Estimates for ideal, clean interfaces

PdSe₂ (001)/Nb₂Se₉ (010)
functional: ML-r2SCAN+rVV10
interface separation energy: 0.3 J/m2

ThRh₃ (110)/Pd₂Si (101̄0)
functional: ML-r2SCAN+rVV10
interface separation energy: 4.2 J/m2

Mo₃Ge (100)/LaBO₃ (101)
functional: ML-r2SCAN+rVV10
remark: this method failed a lab check: work of separation
interface separation energy: 1.5 J/m2

Cmc21 Bi2GeO5(100) on Pm-3m TlCl(100)
functional: ML-r2SCAN+rVV10
interface separation energy: 0.3 J/m2

Cmce Ga(001) on Pna21 ZnCl2(100)
functional: ML-r2SCAN+rVV10
remark: this method failed a lab check: work of separation
interface separation energy: 0.6 J/m2

P63/mmc Zr2InN(0001) on P6222 NbGe2(10-10)
functional: ML-r2SCAN+rVV10
interface separation energy: 3.5 J/m2

Pm-3m Ni3Si(100) on Fm-3m TbTe(100)
functional: ML-r2SCAN+rVV10
interface separation energy: 2.6 J/m2

Nb₅N₆ (0001)/Rh (111)
functional: ML-r2SCAN+rVV10
interface separation energy: 2.7 J/m2